Values estimated by a neural network for real and hypothetical materials (not first-principles results).

When SrF3 (C2/c, no. 15) is calculated with ML-r²SCAN, the bulk modulus B is 66 GPa.
When amorphous Zr49B34Hf17 is calculated with ML-r²SCAN (remark: a learned potential made the glass), the E_form is -0.3 eV per atom.
When the AgFeP2O7(001) surface (P2_1/c, no. 14) is calculated with ML-r2SCAN+U+rVV10, the VBM depth below vacuum is 7.1 eV.
When ordered PbHf0.2Ti0.8O3 (Cmm2, no. 35) is calculated with ML-HSE, the high-frequency dielectric constant is 5.5.
We ran ML-r2SCAN with HSE06 band edges on a Co dopant on a Mg site in Mg4Nb2O9 (P6_3/m, no. 176) (growth conditions most conducive to defect formation) (remark: further charges may be stable) and found that its formation energy (EF = Eg/2) is 0.1 eV.
When the VRhSe3 bilayer is calculated with ML-r2SCAN+rVV10 (remark: this method failed a lab check), the separation energy per unit area is 0.38 J/m².
When Si0.61Hf0.29Mg0.1O1.9 glass is calculated with ML-r²SCAN (remark: a learned potential made the glass), the E_form is -3.0 eV per atom.
When Rb2ZrGe3O9 (P6_3/m, no. 176) is calculated with ML-HSE, the predicted band gap is 5.6 eV.